Crystal, Theory, Remark, Ideal work of separation (W_sep) [J/m2]
LiF(001) (rock salt structure) with a Cu(111) overlayer, ML-r2SCAN+rVV10, this method failed a lab check, 0.37
Ni(111) on SrF2(110) (fluorite structure), ML-r2SCAN+rVV10, this method failed a lab check, 0.54
ZrN(110) (rock salt structure) with a CuZn(110) overlayer, ML-r2SCAN+rVV10, this method failed a lab check, 2.75
B-terminated NbB2(0001) (aluminium diboride structure) with a Pb(111) overlayer, ML-r2SCAN+rVV10, this method failed a lab check, 1.58
Mo2N(100) (anti-anatase structure) with a CuZn(110) overlayer, ML-r2SCAN+rVV10, this method failed a lab check, 2.80
Ag(111) on Hf-ended HfB2(0001) (aluminium diboride structure), ML-r2SCAN+rVV10, this method failed a lab check, 3.31
NbC(110) (rock salt structure) with an Ag(001) overlayer, ML-r2SCAN+rVV10, this method failed a lab check, 2.40
Ir(001) on Ta2O5(100) (B-type pentoxide structure), ML-r2SCAN+rVV10, this method failed a lab check, 1.58
Al-terminated AlB2(10−14) (aluminium diboride structure) with an Au(001) overlayer, ML-r2SCAN+rVV10, this method failed a lab check, 2.65
N-terminated TaN(11−21) (ε-TaN structure) with a Fe(110) overlayer, ML-r2SCAN+rVV10, this method failed a lab check, 3.44
Ru(0001) on HfSi(210) (FeB structure), ML-r2SCAN+rVV10, this method failed a lab check, 4.37
CuPd(110) on Ti-ended Ti3SiC2(0001) (312 MAX structure), ML-r2SCAN+rVV10, this method failed a lab check, 4.86
Ga2O3(010) (β-gallia structure) with a RuAl(110) overlayer, ML-r2SCAN+rVV10, this method failed a lab check, 2.37
Pb(111) on VSi-ended V3Si(001) (A15 structure), ML-r2SCAN+rVV10, this method failed a lab check, 2.02
Ba(110) on B-ended NbB2(0001) (aluminium diboride structure), ML-r2SCAN+rVV10, this method failed a lab check, 2.78
Co-terminated CoSi(111) (FeSi structure) with a Ni(111) overlayer, ML-r2SCAN+rVV10, this method failed a lab check, 3.94
Sr2TiO4(001) (K2NiF4 structure) with a Pd(001) overlayer, ML-r2SCAN+rVV10, this method failed a lab check, 1.25
Ca(001) on MgO(001) (rock salt structure), ML-r2SCAN+rVV10, this method failed a lab check, 0.42
Ti-terminated Ti2GaC(0001) (211 MAX structure) with a Cu(001) overlayer, ML-r2SCAN+rVV10, this method failed a lab check, 4.29
Mo5Si3(101) (W5Si3 structure) with an Ir(001) overlayer, ML-r2SCAN+rVV10, this method failed a lab check, 5.47
Cu(001) on ZrO2(101) (tetragonal zirconia structure), ML-r2SCAN+rVV10, this method failed a lab check, 1.05
IrSi(010) (MnP structure) with a Sb(0001) overlayer, ML-r2SCAN+rVV10, this method failed a lab check, 1.35
Cu(111) on Zr-ended CaZrO3(010) (orthorhombic perovskite structure), ML-r2SCAN+rVV10, this method failed a lab check, 1.18
Al-terminated Nb2AlC(0001) (211 MAX structure) with a TiN(001) overlayer, ML-r2SCAN+rVV10, this method failed a lab check, 1.79
MoSi2(101) (molybdenum disilicide structure) with an In(101) overlayer, ML-r2SCAN+rVV10, this method failed a lab check, 1.74
YB6(111) (calcium hexaboride structure) with a Ca(111) overlayer, ML-r2SCAN+rVV10, this method failed a lab check, 1.67
NiAl(110) on YF3(111) (β-YF3 structure), ML-r2SCAN+rVV10, this method failed a lab check, 0.62
Mo2B(101) (CuAl2 structure) with a Na(110) overlayer, ML-r2SCAN+rVV10, this method failed a lab check, 1.48
Fe(110) on CoSi2(110) (fluorite structure), ML-r2SCAN+rVV10, this method failed a lab check, 4.42
C(111) (diamond structure) with a Sn(100) overlayer, ML-r2SCAN+rVV10, this method failed a lab check, 0.54
WSi2(101) (molybdenum disilicide structure) with a Rh(001) overlayer, ML-r2SCAN+rVV10, this method failed a lab check, 5.06